Estimates, from a fitted model

# ML-estimated dielectric constant; ML-estimated volume per atom [Å³/atom]; ML-estimated bandgap [eV]; ML-estimated highest zone-centre phonon frequency [cm⁻¹]
Ba0.9H2Pb0.1I2O7 = 8.7 14.8 3.88 1576
La3YbBa4O10 = 27.6 18.3 4.03 597
Sm4TaTiV3O18 = 15.7 13.6 3.13 906
In0.1Sb0.9Cl3 = 12.4 29 3.43 339
BaTb2O4 = 19.6 15.9 4.72 587
Mo2P2O9 [Pc] = 7.7 12.4 1.79 1140
NaNbCuO4 = 14.8 12.0 2.34 825
KPrCO4 [Pcca] = 12.3 14.3 5.71 1442